Estimates, from a fitted model

Columns: ML-estimated refractive index; ML-estimated volume per atom [Å³]
K2Mg2O15S3Zn3 = 1.6 13.2
thallium magnesium chloride (TlMgCl3) = 1.9 25
Br12K2PtRb2Tl2 = 2.0 34
LiScGe2O6 = 1.8 11.8